Neural-network predictions for known or invented materials

We ran ML-r2SCAN+rVV10 with HSE06 band edges on Lu2O3(110) with a Pt2Si(112) overlayer (remark: this method failed a lab check) and found that its n-type SBH is 2.79 eV.
We ran ML-HSE06 with spin-orbit coupling where it matters, over all directions on TaKB2O6 (space group P-31m) and found that its electron effective mass is 1.07 m₀.
When migration of the Fe vacancy in CoFe2Si (space group F-43m) (path: the easiest) is calculated with ML-r2SCAN on a learned potential's paths, the migration barrier is 1.15 eV.
When Al0.8Hf0.11Zr0.09O1.6 glass is calculated with ML-r²SCAN (remark: a learned potential made the glass), the static k value is 11.0.